# A fitted model's guesses for real and hypothetical materials (not first-principles results)

Within ML-r²SCAN, Au1 La2 N1 Ni1 (P4/mmm, no. 123) is found to have a B0 of 103 GPa.
Mg1 Zn2 (P6_3/mmc, no. 194) was studied in ML-r²SCAN, where its B0 equals 75 GPa.
Within ML-r²SCAN, Ba1 Cs1 Hf6 N9 (R3, no. 146) is found to have a B0 of 126 GPa.
Within ML-r²SCAN, Ge1 O8 Ti2 Zr1 (R-3, no. 148) is found to have a B0 of 225 GPa.